Task: estimate the ML-r2SCAN+rVV10 with HSE06 band edges result for B on Sb's site in Al4SbAs3 [P-43m] (remark: further charges may be stable).
Answer: (0/-1) charge transition level above the VBM 0.1 eV

Task: estimate the ML-HSE result for a Pb antisite on the S site in triclinic Cs2PbS3 [P-1] (remark: further charges may be stable).
Answer: (0/-1) charge transition level above the VBM 2.1 eV

Task: estimate the ML-DD-RSH-CAM result for a N antisite on the S site in cubic Be4P6N12S [I-43m] (remark: further charges may be stable).
Answer: (0/-1) charge transition level above the VBM 2.3 eV

Task: estimate the ML-r2SCAN+rVV10 with HSE06 band edges result for Br on S's site in K2Hg3Ge2S8 [Aea2] (remark: further charges may be stable).
Answer: (0/-1) charge transition level above the VBM 1.8 eV

Q: What does ML-r2SCAN+rVV10 with HSE06 band edges give for Mo-site Re in rhombohedral MoS2 [R3m] (remark: further charges may be stable)?
A: The (0/-1) charge transition level above the VBM is 1.4 eV.

Task: estimate the ML-HSE result for S-site Br in tetragonal La2Cu2O2TeS [P4mm] (remark: further charges may be stable).
Answer: (0/-1) charge transition level above the VBM 1.8 eV

Q: What does ML-r2SCAN+rVV10 with HSE06 band edges give for Mn on In's site in In7GaP8 [F-43m] (remark: further charges may be stable)?
A: The (0/-1) charge transition level above the VBM is 0.4 eV.

Task: estimate the ML-r2SCAN with HSE06 band edges result for As on O's site in BaPdTeO6 [P312] (remark: further charges may be stable).
Answer: (0/-1) charge transition level above the VBM 2.6 eV

Q: What does ML-HSE give for Se-site C in monoclinic LaCuSe2 [P2_1/c] (remark: further charges may be stable)?
A: The (0/-1) charge transition level above the VBM is 0.5 eV.

Task: estimate the ML-DD-RSH-CAM result for Al-site vanadium in orthorhombic Al4CO4 [Cmc2_1] (remark: further charges may be stable).
Answer: (0/-1) charge transition level above the VBM 5.9 eV

Task: estimate the ML-HSE result for Te-site Ge in cubic Au3NbTe4 [P-43m] (remark: further charges may be stable).
Answer: (0/-1) charge transition level above the VBM 0.4 eV

Task: estimate the ML-HSE result for Zr-site Al in rhombohedral CaY2ZrO6 [R3] (remark: further charges may be stable).
Answer: (0/-1) charge transition level above the VBM 1.2 eV

Q: What does ML-DD-RSH-CAM give for S-site P in tetragonal SiS2 [I-42d] (remark: further charges may be stable)?
A: The (0/-1) charge transition level above the VBM is 2.6 eV.

Task: estimate the ML-HSE result for O-site N in trigonal ordered Mg0.5Zn0.5O [P3m1] (remark: further charges may be stable).
Answer: (0/-1) charge transition level above the VBM 2.0 eV

Task: estimate the ML-HSE result for Cr-site Au in trigonal Sc4Cr2O9 [P-3c1] (remark: further charges may be stable).
Answer: (0/-1) charge transition level above the VBM 1.9 eV

Task: estimate the ML-HSE result for O-site F in pyrite-type MgO2 (remark: further charges may be stable).
Answer: (0/-1) charge transition level above the VBM 2.5 eV

Q: What does ML-r2SCAN+rVV10 with HSE06 band edges give for W-site Nb in hexagonal WMoSe2S2 [P-6m2] (remark: further charges may be stable)?
A: The (0/-1) charge transition level above the VBM is 0.1 eV.

Task: estimate the ML-HSE result for Sr-site Li in rhombohedral Sr3(BO3)2 [R-3c] (remark: further charges may be stable).
Answer: (0/-1) charge transition level above the VBM 0.8 eV

Q: What does ML-DD-RSH-CAM give for a vacancy on the Hf sublattice in rhombohedral Li2HfTeO6 [R3] (remark: further charges may be stable)?
A: The (0/-1) charge transition level above the VBM is 3.2 eV.

Q: What does ML-r2SCAN with HSE06 band edges give for F vacancy in BaCa7F16 [Fm-3m] (remark: further charges may be stable)?
A: The (0/-1) charge transition level above the VBM is 8.4 eV.

Task: estimate the ML-HSE result for an interstitial H atom in orthorhombic Al2Mo3O12 [Pbcn] (remark: further charges may be stable).
Answer: (0/-1) charge transition level above the VBM 5.1 eV

Q: What does ML-r2SCAN with HSE06 band edges give for Cd-site Li in rhombohedral CdGaPS [R3m] (remark: further charges may be stable)?
A: The (0/-1) charge transition level above the VBM is 0.3 eV.

Task: estimate the ML-r2SCAN with HSE06 band edges result for P-site C in monoclinic Au3SnP7 [P2_1/m] (remark: further charges may be stable).
Answer: (0/-1) charge transition level above the VBM 0.0 eV

Task: estimate the ML-r2SCAN with HSE06 band edges result for Nd on Te's site in Zn4TeS3 [Pmn21] (remark: further charges may be stable; 4f levels left out).
Answer: (0/-1) charge transition level above the VBM 1.8 eV